Within ML-r2SCAN meta-GGA, Ca12La4MgGe4Rh4 in P-62m is found to have a bulk modulus of 43.8 GPa.
Within ML-r²SCAN with HSE06 band edges, Ti on the Al site in ABW-type RbAlSiO4 (remark: further charges may be stable) is found to have a transition level above valence band (+1/0) of 4.49 eV.
Within ML-r2SCAN meta-GGA, Mo3Re on an a-SiO2 substrate (remark: a learned potential made the glass) is found to have a unrelaxed work of separation of 1.82 J/m².
Within ML-HSE06 + spin-orbit coupling, the interface of In0.5625Al0.1875Ga0.25As with In0.1875Al0.8125Sb grown on InP(001) (remark: this method failed a lab check) is found to have an electron barrier from the first layer into the second of 0.69 eV.
Within ML-r²SCAN+rVV10, Rb2MnCr2Se6 in C2/m is found to have a mean electron effective mass of 1.31 electron masses.
Within ML-HSE06 + spin-orbit coupling, MgS/In0.75Al0.25P on In0.5Al0.5P(001) (remark: this method failed a lab check) is found to have a hole barrier from the first layer into the second of -2.00 eV.
A Zn-on-Mg antisite defect in MgZnGe2As4 in I-4 (growth conditions most conducive to defect formation) was studied in ML-r²SCAN+rVV10 with HSE06 band edges (remark: further charges may be stable), where its formation energy with Fermi level in mid gap equals -0.06 eV.
The (11-21) face of ScSn2 in P6/mmm was studied in ML-r²SCAN+rVV10, where its surface energy equals 0.84 J/m².
Within ML-r²SCAN+rVV10 with HSE06 band edges, P-3m1 palladium ditelluride (0001) on an I-42d silver aluminum sulfide (110) substrate (remark: this method failed a lab check) is found to have an electron barrier of 1.71 eV.
Within ML-r2SCAN meta-GGA, Cu3Be on an a-ZrO2 substrate, with 2 O/nm² at the interface (remark: a learned potential made the glass) is found to have a unrelaxed work of separation of 2.86 J/m².
Within ML-r²SCAN+U and HSE06, Co2B6O9F3(NO3) in P3 is found to have an electronic permittivity of 2.61.
Within ML-r²SCAN+rVV10, monolayer zirconium disulfide supported on rhenium(10-10) is found to have a unrelaxed work of separation of 2.69 J/m².